Crystal & Theory & Remark & Formation energy [eV atom⁻¹] \\
\hline
melt-quenched amorphous Si$_{64}$H$_{23}$B$_{13}$ (density 2.183 g/cm³) & ML-r2SCAN+rVV10 & a learned potential made the glass & 0.24 \\
amorphous Si53Bi34Mg13 oxide & ML-r2SCAN+rVV10 & a learned potential made the glass & -2.45 \\
amorphous Zn57S25Al10Sn8 oxide & ML-r2SCAN+rVV10 & a learned potential made the glass & -1.96 \\
amorphous Zn69N31 & ML-r2SCAN & a learned potential made the glass & 0.03 \\
amorphous Si49Ge37P14 oxide & ML-r2SCAN+rVV10 & a learned potential made the glass & -2.40 \\
melt-quenched amorphous Ca$_{31}$Sn$_{27}$S$_{42}$ (at.%) & ML-r2SCAN+rVV10 & a learned potential made the glass & -1.13 \\
amorphous Te52Ga29Zr19 oxide & ML-r2SCAN+rVV10 & a learned potential made the glass & -1.83 \\
amorphous Mg38In32Zr30 oxide & ML-r2SCAN+rVV10 & a learned potential made the glass & -2.79 \\